Surrogate-model predictions:

ML-r2SCAN with HSE06's shift run on glassy Si0.75Na0.19P0.06O1.745 (remark: a learned potential made the glass; this method failed a lab check) finished: predicted E_Tauc = 6.8 eV
ML-r2SCAN with HSE06's shift run on glassy PTaOxNy (P:Ta = 54:46, O:N = 51:49) (remark: a learned potential made the glass; this method failed a lab check) finished: predicted E_Tauc = 3.4 eV
ML-r2SCAN with HSE06's shift run on glassy As37Ge34Se11Te18 (remark: a learned potential made the glass; this method failed a lab check) finished: predicted E_Tauc = 0.6 eV
ML-r2SCAN with HSE06's shift run on glassy Hf0.44Sc0.36Zr0.2O1.82 (remark: a learned potential made the glass; this method failed a lab check) finished: predicted E_Tauc = 5.3 eV
ML-r2SCAN with HSE06's shift run on glassy BSrOxNy (B:Sr = 57:43, O:N = 51:49) (remark: a learned potential made the glass; this method failed a lab check) finished: predicted E_Tauc = 4.2 eV
ML-r2SCAN with HSE06's shift run on glassy Si0.69La0.31O1.845 (remark: a learned potential made the glass; this method failed a lab check) finished: predicted E_Tauc = 6.5 eV
ML-r2SCAN with HSE06's shift run on amorphous Si64Ni36 oxynitride with 65% N (remark: a learned potential made the glass; this method failed a lab check) finished: predicted E_Tauc = 3.7 eV
ML-r2SCAN with HSE06's shift run on melt-quenched amorphous As33In67 (remark: a learned potential made the glass; this method failed a lab check) finished: predicted E_Tauc = 0.5 eV
ML-r2SCAN with HSE06's shift run on glassy Ge22Se11Ta7Te60 (remark: a learned potential made the glass; this method failed a lab check) finished: predicted E_Tauc = 0.7 eV
ML-r2SCAN with HSE06's shift run on glassy BTeOxNy (B:Te = 82:18, O:N = 75:25) (remark: a learned potential made the glass; this method failed a lab check) finished: predicted E_Tauc = 3.7 eV
ML-r2SCAN with HSE06's shift run on amorphous Al34Si17Sb15Te34 (remark: a learned potential made the glass; this method failed a lab check) finished: predicted E_Tauc = 1.1 eV
ML-r2SCAN with HSE06's shift run on In₂O₃–WO₃–SiO₂ glass (56.2 mol% In₂O₃, 28.1 mol% WO₃, 15.6 mol% SiO₂) (remark: a learned potential made the glass; this method failed a lab check) finished: predicted E_Tauc = 3.4 eV
ML-r2SCAN with HSE06's shift run on glassy Si0.56Zr0.33Nb0.11O2.055 (remark: a learned potential made the glass; this method failed a lab check) finished: predicted E_Tauc = 4.9 eV
ML-r2SCAN with HSE06's shift run on glassy Sn0.41Zn0.31In0.18W0.1O1.7 (remark: a learned potential made the glass; this method failed a lab check) finished: predicted E_Tauc = 2.9 eV
ML-r2SCAN with HSE06's shift run on glassy SiMgOxNy (Si:Mg = 83:17, O:N = 61:39) (remark: a learned potential made the glass; this method failed a lab check) finished: predicted E_Tauc = 5.3 eV
ML-r2SCAN with HSE06's shift run on glassy Si0.82Ba0.18O1.82 (remark: a learned potential made the glass; this method failed a lab check) finished: predicted E_Tauc = 6.5 eV
ML-r2SCAN with HSE06's shift run on amorphous Si64Ta29Ti7 oxide (remark: a learned potential made the glass; this method failed a lab check) finished: predicted E_Tauc = 5.0 eV
ML-r2SCAN with HSE06's shift run on glassy Ag51Se37Te12 (remark: a learned potential made the glass; this method failed a lab check) finished: predicted E_Tauc = 0.9 eV
ML-r2SCAN with HSE06's shift run on glassy Mg0.57La0.43O1.215 (remark: a learned potential made the glass; this method failed a lab check) finished: predicted E_Tauc = 5.0 eV
ML-r2SCAN with HSE06's shift run on glassy SiAlOxNy (Si:Al = 61:39, O:N = 50:50) (remark: a learned potential made the glass; this method failed a lab check) finished: predicted E_Tauc = 5.1 eV
ML-r2SCAN with HSE06's shift run on glassy Sn0.63Hf0.37O2 (remark: a learned potential made the glass; this method failed a lab check) finished: predicted E_Tauc = 3.2 eV
ML-r2SCAN with HSE06's shift run on glassy Si0.47Ta0.36Hf0.17O2.18 (remark: a learned potential made the glass; this method failed a lab check) finished: predicted E_Tauc = 5.2 eV
ML-r2SCAN with HSE06's shift run on glassy SiYAlOxNy (Si:Y:Al = 89:6:5, O:N = 89:11) (remark: a learned potential made the glass; this method failed a lab check) finished: predicted E_Tauc = 6.0 eV
ML-r2SCAN with HSE06's shift run on amorphous As38Sb11Te34Se17 (remark: a learned potential made the glass; this method failed a lab check) finished: predicted E_Tauc = 0.8 eV